# Machine-learning estimates for possibly hypothetical materials

We ran ML-r2SCAN+rVV10 with HSE06 band edges on cubic indium phosphide (110) grown on half-Heusler YNiSb(110) and found that its ΔEv (InP relative to YNiSb) is -0.97 eV.
When orthorhombic AgCo2Ti8Sb4 [Cmc21] is calculated with ML-DFT (r2SCAN), the formation energy is -0.44 eV/atom.
We ran ML-DFT (r2SCAN) on orthorhombic FrClO4 [Pnma] and found that its hole mass is 17.2 m_e.
When the (001) surface of RbLiYCl5 [C2/c] (from the bulk band edges) is calculated with ML-r2SCAN+rVV10, the IP is 7.56 eV.